Crystal	Space group	Theory	Electron effective mass [m_e]
triclinic O$_{10}$H$_{4}$N$_{2}$S$_{6}$	P$\bar{1}$, No. 2	ML-r2SCAN+rVV10	6
KNbCu2ICl3	P-1	ML-r2SCAN+rVV10	2.7